ML-DFT-HSE06 gives triclinic V11Gd12O36 (#2) an estimated band gap of 1.7 eV.
ML-DFT-HSE06 predicts that TaPtS2 (P63/mmc) has an estimated band gap of 0.0 eV.
ML-DFT-HSE06 predicts that TiAl2O5 (C2/c) has an estimated band gap of 4.3 eV.
ML-DFT-HSE06 predicts that monoclinic Ga7Li2 (#12) has an estimated band gap of 0.0 eV.
ML-DFT-HSE06 predicts that TlH2AsO4 (I-42d) has an estimated band gap of 5.3 eV.
ML-DFT-HSE06 gives monoclinic Ta2Ti4O13 (#10) an estimated band gap of 3.4 eV.
ML-DFT-HSE06 predicts that W2TeSe3 (P63/mmc) has an estimated band gap of 1.3 eV.
ML-DFT-HSE06 gives monoclinic FeMg7Li8Fr8O16 (#8) an estimated band gap of 2.4 eV.
ML-DFT-HSE06 predicts that orthorhombic La2O3 (#62) has an estimated band gap of 4.1 eV.
ML-DD-r2SCANH with spin-orbit coupling predicts that monoclinic AlScZnMgS5 (#6) has an estimated band gap of 3.1 eV.
ML-DFT-HSE06 predicts that cubic Pr32PN31 (#221) (remark: 4f levels left out) has an estimated band gap of 0.4 eV.
an ML model of an optimally tuned hybrid with spin-orbit coupling gives trigonal Cu2BaGeSe4 (#152) an estimated band gap of 1.8 eV.
ML-DFT-HSE06 gives double perovskite NbYBa2O6 an estimated band gap of 4.5 eV.
ML-DFT-HSE06 gives tetragonal Zr2RhMnTe2 (#115) an estimated band gap of 1.2 eV.
ML-DFT-HSE06 gives monoclinic W3Sc7O20 (#12) an estimated band gap of 0.2 eV.
ML-DFT-HSE06 predicts that orthorhombic PRhO4 (#65) has an estimated band gap of 1.6 eV.
ML-DFT-HSE06 predicts that Tm4Sc6Te7Se3 (P42/mmc) (remark: 4f levels left out) has an estimated band gap of 0.0 eV.
ML-DFT-HSE06 predicts that orthorhombic InCa4TlLi2O8 (#65) has an estimated band gap of 2.9 eV.
ML-DFT-HSE06 gives tetragonal PbSr2BaF8 (#139) an estimated band gap of 6.7 eV.
ML-DFT-HSE06 predicts that Sr2SnSiAs4 (I-4) has an estimated band gap of 1.3 eV.
ML-HSE06+D3 predicts that cubic Cr2HgS4 (#227) has an estimated band gap of 1.5 eV.
ML-DFT-HSE06 gives orthorhombic AlCuNa2P2 (#72) an estimated band gap of 1.7 eV.
ML-DFT-HSE06 gives rhombohedral Co4Ge3Si2Te3 (#146) an estimated band gap of 0.6 eV.
ML-DFT-HSE06 predicts that monoclinic Zr3Sc5La2C2N8 (#8) has an estimated band gap of 0.0 eV.
ML-DFT-HSE06 gives monoclinic HfGa2O4S (#14) an estimated band gap of 3.4 eV.
ML-HSE06+D3 predicts that SiTeSe (P21/c) has an estimated band gap of 2.4 eV.
ML-DFT-HSE06 gives orthorhombic CdCs2Te2 (#72) an estimated band gap of 2.8 eV.
ML-DFT-HSE06 gives tetragonal CaBa2H2O2 (#139) an estimated band gap of 3.9 eV.
ML-DFT-HSE06 gives cubic Mn3Be3Pt4O12Se (#218) an estimated band gap of 1.9 eV.
ML-DFT-HSE06 gives AgCrI4 (C2/c) an estimated band gap of 1.3 eV.
ML-DFT-HSE06 predicts that trigonal Cr5Ca5O14 (#164) has an estimated band gap of 0.5 eV.
ML-DFT-HSE06 predicts that Ba3MgSb2O9 (P63/mmc) has an estimated band gap of 4.8 eV.